Estimated by a model fitted to DFT

Within ML-predicted HSE06, a complex of the Ga-on-N substitution and Na on the Si sublattice at nearest-neighbour separation in beta-Si3N4 (remark: shallow levels aren't counted) is found to have a -1/-2 thermodynamic level (from VBM) of 3.56 eV. A complex of F substituting for O and a P atom occupying a Ga site in β-Ga2O3 was studied in ML-predicted HSE06 (remark: shallow levels aren't counted), where its +3/+1 charge-state transition energy above the VBM equals 2.97 eV. A nearest-neighbor pair of a Cr_i interstitial and a Ge_Al substitution in α-Al2O3 (R-3c) was studied in surrogate HSE06 (remark: shallow levels aren't counted), where its ε(+4/+3) above the valence band maximum equals 1.12 eV. Within ML-HSE06, a nearest-neighbor pair of tin on the aluminum site and potassium in place of one aluminum atom in wurtzite AlN (remark: shallow levels aren't counted) is found to have a +2/+1 ionization level above the VBM of 0.27 eV. Ti on C's site next to interstitial K in 4H-SiC was studied in surrogate HSE06 (remark: shallow levels aren't counted), where its transition level above valence band (+1/0) equals 2.59 eV. Within ML-HSE06, the Cu_Ti-Na_i complex in rutile TiO2 (remark: shallow levels aren't counted) is found to have a +2/+1 level relative to the VBM of 0.23 eV. Li on the Ga sublattice with Al occupying one Ga site as its nearest neighbour in InGaZnO4 (P2/m) (an ordered alloy) was studied in ML-predicted HSE06 (remark: shallow levels aren't counted), where its -1/-2 ionization level above the VBM equals 1.14 eV. Within estimated HSE06, the Mn_Mo-S_i pair in 2H-MoS2 (P63/mmc) (remark: shallow levels aren't counted) is found to have a E(0/-1) − E_VBM of 0.84 eV. The 1NN complex of Ta on the Ga sublattice with Se substituting for P in zinc-blende GaP (F-43m) was studied in ML-predicted HSE06 (remark: shallow levels aren't counted), where its ε(+3/+2) referenced to the valence band edge equals 0.17 eV. Within ML-predicted HSE06, the F interstitial as a nearest neighbour of interstitial Co in rock-salt MgO (remark: shallow levels aren't counted) is found to have a -1/-2 level, VBM-referenced of 6.38 eV. A complex of F substituting for O and Ni at an interstitial site at nearest-neighbour separation in m-ZrO2 was studied in ML-HSE06 (remark: shallow levels aren't counted), where its +3/+2 level relative to the VBM equals 1.98 eV. Within ML-estimated HSE06, a complex of F on the N site and a Nb atom occupying a Ga site in wurtzite GaN (P63mc) (remark: shallow levels aren't counted) is found to have a +4/+3 ionization level above the VBM of 1.14 eV. Within ML-HSE06, the 1NN complex of Zn occupying one Si site with the O_i defect in α-quartz SiO2 (remark: shallow levels aren't counted) is found to have a thermodynamic +1/0 level above the valence band of 1.18 eV. A complex of interstitial C and one Co atom in an interstitial position at nearest-neighbour separation in zinc-blende SiGe (F-43m) (an ordered alloy) was studied in ML-estimated HSE06 (remark: shallow levels aren't counted), where its transition level for 0/-1 relative to the VBM equals 0.65 eV. Within ML-predicted HSE06, S on O's site next to interstitial Cr in wurtzite ZnO (remark: shallow levels aren't counted) is found to have a thermodynamic +1/0 level above the valence band of 2.38 eV. A vacancy on the Te sublattice paired with Ta occupying one Zn site at nearest-neighbour distance in zinc-blende ZnTe was studied in estimated HSE06 (remark: shallow levels aren't counted), where its +3/+1 level relative to the VBM equals 0.57 eV.